These calculated values have been blurred a little, so none is exact

Calculations on the Mg_Hf-Ta_Hf complex in monoclinic HfO2 (P21/c) with approximate HSE06 (remark: the host may rearrange around Mg_Hf–Ta_Hf(+1)) yield a transition level above valence band (+1/-1) of 1.29 eV.